Machine-learning estimates for known or invented materials (not simulated directly)

When Cs3Sb4PS9 (Pmn2_1) is calculated with ML-r2SCAN+rVV10, the CBM effective mass is 0.93 mₑ. When C16H21N3 (Cc) is calculated with ML-r2SCAN+rVV10, without spin-orbit coupling, over all directions, the CBM effective mass is 6.3 mₑ.